Approximate values from a learned model.

ML-r2SCAN+rVV10 with HSE06 band edges run on K-terminated cubic perovskite-type KMgF3(001)/Ag(111) interface finished: electron Schottky barrier = 5.5 eV
ML-r2SCAN+rVV10 with HSE06 band edges run on orthorhombic perovskite-type LaScO3(010)/W(110) interface finished: electron Schottky barrier = 2.3 eV
ML-r2SCAN+rVV10 with HSE06 band edges run on monoclinic tungsten trioxide-type WO3(−101)/Pt(001) interface finished: electron Schottky barrier = 0.1 eV
ML-r2SCAN+rVV10 with HSE06 band edges run on wolframite-type InTaO4(−111)/Ag(001) interface finished: electron Schottky barrier = 2.0 eV
ML-r2SCAN+rVV10 with HSE06 band edges run on zircon-type ScPO4(100)/Os(0001) interface finished: electron Schottky barrier = 2.4 eV
ML-r2SCAN+rVV10 with HSE06 band edges run on orthorhombic perovskite-type CaSnO3(001)/Cu3Au(111) interface finished: electron Schottky barrier = 0.9 eV
ML-r2SCAN+rVV10 with HSE06 band edges run on Sr-terminated orthorhombic perovskite-type SrHfO3(101)/Cr(110) interface finished: electron Schottky barrier = 1.9 eV
ML-r2SCAN+rVV10 with HSE06 band edges run on orthorhombic perovskite-type NaTaO3(010)/Tl(0001) interface finished: electron Schottky barrier = 0.4 eV
ML-r2SCAN+rVV10 with HSE06 band edges run on Zn(0001) on ZnWO4(010) (wolframite structure) finished: electron Schottky barrier = 0.5 eV
ML-r2SCAN+rVV10 with HSE06 band edges run on thortveitite-type Y2Si2O7(110)/Be(0001) interface finished: electron Schottky barrier = 2.5 eV
ML-r2SCAN+rVV10 with HSE06 band edges run on Ir(111) on AlN(10−10) (wurtzite structure) finished: electron Schottky barrier = 3.5 eV
ML-r2SCAN+rVV10 with HSE06 band edges run on BaO-terminated cubic perovskite-type BaSnO3(001)/Cu(111) interface finished: electron Schottky barrier = -0.1 eV
ML-r2SCAN+rVV10 with HSE06 band edges run on calcite-type MgCO3(10−14)/Pt3Sn(111) interface finished: electron Schottky barrier = 3.3 eV
ML-r2SCAN+rVV10 with HSE06 band edges run on fluorite-type SrF2(110)/V(110) interface finished: electron Schottky barrier = 2.4 eV
ML-r2SCAN+rVV10 with HSE06 band edges run on Pt3Sn(111) on Y2O3(110) (bixbyite structure) finished: electron Schottky barrier = 2.9 eV
ML-r2SCAN+rVV10 with HSE06 band edges run on Mg-terminated cubic perovskite-type KMgF3(001)/CuPd(110) interface finished: electron Schottky barrier = 4.9 eV